Output of a DFT surrogate for known or invented materials (not simulated directly).

Li3Mg2MoO6 in C2/m
functional: ML-r2SCAN+U
shear modulus μ: 74 GPa

cubic CuI(110) covered by TbZn(110)
functional: ML-r2SCAN+rVV10 with HSE06 band edges
remark: this method failed a lab check; 4f levels left out
n-type SBH: 1.16 eV

(10-10) ZnFe2CoNiPt surface in P63/mmc
functional: ML-DFT-PBEsol
surface energy σ: 2.09 J m⁻²

(001) ZrTi2Ag5SbS7 surface in P21/m
functional: an ML model of the study of adsorption in HSE06 (starting from r2SCAN's structures)
ΔE_ads(CO) at the HSE06 level: -0.33 eV